film of TiZn3 on diamond (001) / ML-r²SCAN / specific interfacial energy 3.36 J/m^2
Y on AlN(0001) / ML-r²SCAN / specific interfacial energy 0.17 J/m^2
film of Sc2Sb on CdZnTe2 (001) / ML-r²SCAN / specific interfacial energy -0.51 J/m^2
film of Ni2In on Cd2SeTe (110) / ML-r²SCAN / specific interfacial energy 0.42 J/m^2
TiCu2Al on GaN(0001) / ML-r²SCAN / specific interfacial energy 0.92 J/m^2
IrSn on InAlP2(001) / ML-r²SCAN / specific interfacial energy 0.69 J/m^2
film of Yb on Ge (001) / ML-r²SCAN / specific interfacial energy -1.82 J/m^2
film of ErGa2 on AlP (110) / ML-r²SCAN / specific interfacial energy 0.52 J/m^2
film of LaSi on 4H-SiC (0001) / ML-r²SCAN / specific interfacial energy 1.82 J/m^2
film of Nb3Ga on SiGe (001) / ML-r²SCAN / specific interfacial energy 0.41 J/m^2
film of ErAu on AlN (0001) / ML-r²SCAN / specific interfacial energy 1.33 J/m^2
film of ScP on CdZnTe2 (001) / ML-r²SCAN / specific interfacial energy 0.47 J/m^2